Machine-learning estimates, not calculations

Q: What does ML-estimated HSE06 give for a complex of one F atom in an interstitial position and As at a site normally held by O at nearest-neighbour separation in cubic Sc2O3?
A: The complex binding energy with E_F at mid-gap is 1.05 eV.

Q: What does ML-estimated HSE06 give for the Te-on-O substitution with an interstitial Cr atom as its nearest neighbour in rutile TiO2?
A: The binding energy (positive if they attract) (Fermi level at mid-gap) is 0.29 eV.

Task: estimate the ML-predicted HSE06 result for the C_N-Zn_Al complex in wurtzite AlN.
Answer: charge-conserving binding energy for C_N(-1) + Zn_Al(-1) → C_N–Zn_Al(-2) -0.71 eV

Task: estimate the ML-estimated HSE06 result for the B_C-Cr_i pair in 3C-SiC.
Answer: binding energy of the pair in charge state +3 2.07 eV

Task: estimate the ML-predicted HSE06 result for a nearest-neighbor pair of interstitial Ni and a Lu atom occupying a Hf site in baddeleyite-type HfO2.
Answer: pair binding energy at total charge +1 0.68 eV

Q: What does surrogate HSE06 give for Ga at a Zr site next to Na replacing a Zr atom in HfZrO4 [Pc] (an ordered alloy)?
A: The binding energy (positive if they attract) (Ga_Zr(0) + Na_Zr(0) → Ga_Zr–Na_Zr(0)) is 1.1 eV.

Q: What does ML-HSE06 give for Hf substituting for In next to a single Be atom replacing In in InGaZnO4 [P2/m] (an ordered alloy)?
A: The binding energy in the neutral charge state is 2.69 eV.

Task: estimate the estimated HSE06 result for Au on Si's site next to Sn on Si's site in diamond cubic Si.
Answer: binding energy for E_F pinned at the conduction band's bottom 0.23 eV

Q: What does ML-predicted HSE06 give for a nearest-neighbor pair of a Fe interstitial and a missing Si atom in β-Si3N4?
A: The E_B (neutral) is 6.61 eV.

Task: estimate the ML-estimated HSE06 result for the nearest-neighbour configuration of B on the Si sublattice and O substituting for N in sinoite (Si2N2O).
Answer: binding energy evaluated at mid-gap 2.36 eV

Q: What does surrogate HSE06 give for one As atom in place of a host N atom with the F interstitial as its nearest neighbour in wurtzite GaN [P63mc]?
A: The binding energy of the pair in charge state +3 is 1.68 eV.

Q: What does surrogate HSE06 give for the nearest-neighbour pair of Zn occupying one Mg site and the F_i defect in rock-salt MgO?
A: The binding energy with pair and constituents neutral is 0.57 eV.